Estimates, from a fitted model

Caption: Cs2Mn2Te3SeS8 unit cell. ML-estimated energy of formation: -0.54 eV/atom.